{"formula": "LiVMoO6", "sg": "C2/m", "case": "phosphorus substitutional on lithium", "xc": "ML-r2SCAN with HSE06 band edges", "remark": "further charges may be stable", "charge-state transition level (1+/0) referenced to the VBM [eV]": 3.38}
{"formula": "K0.5Na0.5SbO3/SrTiO3 on BiScO3(001)", "xc": "an ML model of a dielectric-dependent hybrid + SOC", "remark": "this method failed a lab check", "valence band offset of K0.5Na0.5SbO3 with respect to SrTiO3 [eV]": -0.74}
{"formula": "Sr2MgSn9", "sg": "P4/mmm", "xc": "ML-r2SCAN", "bulk elastic modulus [GPa]": 44.5}
{"formula": "BiMg2O2(PO4)", "sg": "Pnma", "case": "Mg migration by the vacancy mechanism, charge: 2, path: the easiest", "xc": "ML-r2SCAN on a learned potential's paths", "diffusion barrier [eV]": 1.86}
{"formula": "KCa7InSn6Te7O42", "sg": "P3", "case": "neutral oxygen vacancy, O-rich chemical potentials", "xc": "ML-r2SCAN+rVV10", "energy of formation [eV]": 2.34}
{"formula": "CaRh5", "sg": "P6/mmm", "xc": "ML-r2SCAN", "plasma frequency [eV]": 5.19}
{"formula": "Tb3Se2", "sg": "R-3m", "xc": "ML-r2SCAN", "room-temperature resistivity [μΩ cm]": 67}
{"formula": "Mg2Si2As3P", "sg": "C2", "case": "B on Si's site", "xc": "ML-HSE06", "remark": "further charges may be stable", "charge-state transition level (0/1-) referenced to the VBM [eV]": 0.16}
{"formula": "KTaSb2O6", "sg": "Pa-3", "case": "(100) surface plane", "xc": "ML-r2SCAN", "ionization potential (IP) [eV]": 4.97}
{"formula": "crystalline IrZr on amorphous Al2O3, with 2 O/nm² at the interface", "xc": "ML-r2SCAN", "remark": "a learned potential made the glass", "rigid work of separation [J/m^2]": 3.51}
{"formula": "ZnVO2", "sg": "R-3m", "case": "(10-11) surface plane", "xc": "ML-r2SCAN+U", "ionization potential (IP) [eV]": 3.48}
{"formula": "BeVCdN3", "sg": "Cmc21", "case": "Cu on Cd's site", "xc": "ML-r2SCAN with HSE06 band edges", "remark": "further charges may be stable", "charge-state transition level (0/1-) referenced to the VBM [eV]": 1.16}
{"formula": "ReB2 on Ge(110)", "xc": "ML-r2SCAN with HSE06 band edges", "remark": "this method failed a lab check", "Schottky barrier to the conduction band [eV]": 0.42}
{"formula": "cubic CoAl(110)/orthorhombic TlI(010)", "xc": "ML-r2SCAN+rVV10 with HSE06 band edges", "remark": "this method failed a lab check", "Schottky barrier to the conduction band [eV]": 0.79}
{"formula": "Y2ZnAl", "sg": "P4/mmm", "case": "(100) surface plane", "xc": "ML-r2SCAN", "surface formation energy [J/m^2]": 1.41}
{"formula": "CsCl-type TbZn(110)/trigonal PtSe2(0001)", "xc": "ML-r2SCAN+rVV10", "remark": "this method failed a lab check", "ideal work of separation (W_sep) [J/m^2]": 1.79}